- amorphous SiO₂/HfO₂ gate stack with 50% Mg–50% P oxide dipole layer: ML-DFT (r2SCAN) (remark: a learned potential made the glass; this method failed a lab check; the HfO2 is largely crystalline) threshold shift -0.319 V
- amorphous SiO2/HfO2 with an oxide layer of 50% Ac and 50% Zr: ML-DFT (r2SCAN) (remark: a learned potential made the glass; this method failed a lab check; the HfO2 is largely crystalline) threshold shift -0.408 V
- amorphous SiO₂/HfO₂ gate stack with 50% Al–50% P oxide dipole layer: ML-DFT (r2SCAN) (remark: a learned potential made the glass; this method failed a lab check; the HfO2 is largely crystalline) threshold shift -0.103 V
- a-SiO₂/a-HfO₂ interface with ZrO_x interlayer: ML-DFT (r2SCAN) (remark: a learned potential made the glass; this method failed a lab check; the HfO2 is largely crystalline) threshold shift -0.091 V
- amorphous SiO₂/HfO₂ gate stack with 75% Ac–25% Gd oxide dipole layer: ML-DFT (r2SCAN) (remark: a learned potential made the glass; this method failed a lab check; the HfO2 is largely crystalline) threshold shift -0.579 V
- amorphous SiO₂/HfO₂ gate stack with 75% La–25% Mo oxide dipole layer: ML-DFT (r2SCAN) (remark: a learned potential made the glass; this method failed a lab check; the HfO2 is largely crystalline) threshold shift -0.517 V
- amorphous SiO2/HfO2 with an oxide layer of 50% Ag and 50% P: ML-DFT (r2SCAN) (remark: a learned potential made the glass; this method failed a lab check; the HfO2 is largely crystalline) threshold shift -0.855 V
- amorphous SiO₂/HfO₂ gate stack with 75% Tm–25% Ga oxide dipole layer: ML-DFT (r2SCAN) (remark: a learned potential made the glass; this method failed a lab check; the HfO2 is largely crystalline) threshold shift -0.182 V
- amorphous SiO₂/HfO₂ gate stack with 75% Ac–25% W oxide dipole layer: ML-DFT (r2SCAN) (remark: a learned potential made the glass; this method failed a lab check; the HfO2 is largely crystalline) threshold shift -0.513 V
- amorphous SiO2/HfO2 with an oxide layer of 75% Pm and 25% Be: ML-DFT (r2SCAN) (remark: a learned potential made the glass; this method failed a lab check; the HfO2 is largely crystalline) threshold shift -0.442 V
- amorphous SiO₂/HfO₂ gate stack with 50% Lu–50% Ta oxide dipole layer: ML-DFT (r2SCAN) (remark: a learned potential made the glass; this method failed a lab check; the HfO2 is largely crystalline) threshold shift -0.075 V
- GaO_x-inserted amorphous SiO₂/HfO₂ at a cation dose of 3.6×10¹⁴ cm⁻²: ML-DFT (r2SCAN) (remark: a learned potential made the glass; this method failed a lab check; the HfO2 is largely crystalline) threshold shift 0.134 V